Compound	Symmetry	System	Method	Remark	Result
tetragonal AlGaSb2	P-4m2	C substitutional on Sb	ML-r2SCAN+rVV10 with HSE06 band edges	further charges may be stable	transition level above valence band (0/-1) 0.02 eV
MnAl	Pmma	Al migration by the vacancy mechanism, path: the easiest	ML-r2SCAN on a learned potential's paths	-	migration barrier 0.76 eV